Estimates, from a fitted model

ML-estimated heat of formation [eV atom⁻¹]
Cs$_{2}$AgErCl$_{6}$ -2.2
Pr3Cd5 -0.42
TaBi$_{2}$ -0.03
Cs2NaLaF6 -3.6
Cu$_{2}$VO$_{3}$(PO$_{4}$) -1.9
Na$_{2}$Nd$_{2}$O$_{7}$ (Fd-3m) -2.3
Y$_{2}$TeCl$_{10}$ -1.8
MoSiO$_{4}$ -2.5
AsN 0.16
La$_{3}$SmAlCl$_{3}$O$_{6}$ -3.5
EuBrF -3.3
Co$_{2}$Ru 0.06
Ga-Co-Re-Pt compound GaCoRePt3 -0.30
NbH$_{5}$ 0.05
NdScHg$_{3}$O$_{6}$ -2.0
GaClO -1.9